Estimates only: a machine-learned model predicted what each named method would give, and no value below is a calculation or measurement. Some random noise has been added.

With ML-predicted r2SCAN, the minimum segregation energy (interface minus semiconductor interior, at the most favourable site) for the Ru interstitial sitting between the V2B3 film and the Si(001) surface (remark: an idealized interface) is about -3.0 eV.
Estimated complex binding energy (sum of the two neutral formation energies minus that of the neutral pair) for monoclinic ZrO2 with an extra Ni atom between lattice sites sitting right next to Cu on the Zr sublattice (ML-predicted HSE06): 4.9 eV.
The value we adopt for the ML-predicted r2SCAN segregation energy (final minus initial energy as the dopant leaves the semiconductor interior for the best interface site) of Be on the Ge sublattice at the interface of ScGe on Ge(001) (remark: an idealized interface) is -1.7 eV.
The relaxed work of separation (impurity left on the energetically preferred surface) obtained with ML-predicted r2SCAN for Cr(110) deposited over N at a coverage of 0.43 ML on B-ended ScB2(11-21) (aluminium diboride structure) (remark: not checked against measurements) is 4.1 J/m².
